Compound & Symmetry & Method & Result \\
\hline
orthorhombic Sc$_{2}$Pd$_{3}$Si$_{5}$ & Ibam & ML-r²SCAN & R(633 nm) 52.4 % \\
orthorhombic Al$_{4}$Au$_{3}$Zn & Immm & ML-r²SCAN & universal anisotropy factor A$_{U}$ 2.03 \\
AlYS3 & C2/m & ML-r2SCAN+rVV10 and r2SCAN & Fröhlich α (electrons) 1.65 \\
tetragonal Ca$_{2}$La$_{2}$BiIrO & I4mm & ML-r2SCAN+rVV10 & R(550 nm) 35.7 % \\
monoclinic B$_{8}$H$_{18}$Si$_{2}$ & Pm & ML-r2SCAN+rVV10 shifted to the HSE06 gap & estimated absorption threshold measured from the band-gap energy 0.149 eV \\
In$_{0.0625}$Al$_{0.25}$Ga$_{0.6875}$As/Ge$_{0.875}$Sn$_{0.125}$ heterostructure, strained to GaAs (001) & - & ML-HSE06 + spin-orbit coupling & estimated bandgap of In$_{0.0625}$Al$_{0.25}$Ga$_{0.6875}$As 1.51 eV \\
tetragonal SrW$_{5}$Si$_{3}$ & I4/mmm & ML-r²SCAN & dip reflectance 47.3 % \\
rhombohedral Cr$_{4}$N$_{3}$ & R$\bar{3}$m & ML-r2SCAN+rVV10 & density ρ 6.39 g/cc \\